Machine-learning estimates for known or invented materials (not calculations):

Task: estimate the ML-r²SCAN result for amorphous TaOxNy (O:N = 95:5) (remark: a learned potential made the glass).
Answer: static relative permittivity 20.1

Q: What does ML-r²SCAN give for amorphous La0.26Ge0.29Se0.45 (remark: a learned potential made the glass)?
A: The static relative permittivity is 23.2.